## (210) Ti2MoPd surface [No. 225]
ML-RPBE results
RPBE-calculated sulfur adsorption energy ΔE_S*: -3.06 eV

## spinel MgSc2S4
ML-HSEsol results
predicted bandgap energy: 2.63 eV

## (001) TiV5P3 surface [No. 11]
ML-DFT-r2SCAN results
surface formation energy: 2.30 J m⁻²

## Ta2S [No. 129]
ML-PBEsol+SOC results
electron-phonon resistivity at 300 K: 104 uOhm cm

## Sr2Zn [No. 12]
ML-DFT-r2SCAN results
bare plasma frequency ωpl: 2.81 eV

## SrCaHg2Te4 [No. 12], at 300 K
ML-r²SCAN+rVV10 results
lattice thermal conductivity κl in the absence of isotopic disorder: 0.62 W m-1 K-1

## a-InHfOxNy (In:Hf = 55:45, O:N = 82:18)
ML-r²SCAN+rVV10 results
remark: a learned potential made the glass
modulus of elasticity in tension: 123 GPa

## C24H32N2O4 [P-1]
ML-DFT-r2SCAN results
CBM effective mass: 6.9 m_0

## (10-1) SrAl2O4 surface [No. 14], from the bulk band edges
ML-DFT-r2SCAN results
VBM depth below vacuum: 6.85 eV

## Nb(110) on YF3(010) (β-YF3 structure)
ML-r²SCAN+rVV10 with HSE06 band edges results
ΦBn: 3.25 eV

## ZnCN2 [No. 119]
ML-r²SCANh results
static dielectric constant ε0: 6.7

## Ti2Pt8Si [No. 71]
ML-DFT-r2SCAN results
bare plasma frequency ωpl: 2.89 eV